Bi8Se (space group I4/mmm, no. 139), (301) surface plane; ML-RPBE; H adsorption energy (RPBE) 0.5 eV
ReNi on amorphous SiO2; ML-r2SCAN meta-GGA (remark: a learned potential made the glass; this method failed a lab check); Φ_m,eff 4.3 eV